Estimates, from a fitted model

Columns: ML-estimated tensile modulus [GPa]; ML-estimated melting point T_m [kelvins]; ML-estimated bulk modulus B [GPa]; ML-estimated average atomic volume [Å^3]
CsP$_{4}$N$_{7}$: 204 1448 122 12.32
FeAu$_{2}$: 115 1341 152 15.63
Mn$_{0.8}$V$_{0.2}$Au$_{2}$: 101 1310 126 16.43
Mn$_{2}$MoB$_{4}$: 400 2182 242 8.68
Hf0.64Ti0.36B2: 556 3481 251 9.37
ZnCrNO$_{4}$: 105 1210 91 11.24
EuAlCu2: 79 1108 61 19.28
Pm-3m Ga$_{1.02}$Fe$_{0.834}$Ni$_{0.0088}$Cu$_{0.1372}$: 168 1129 145 13.19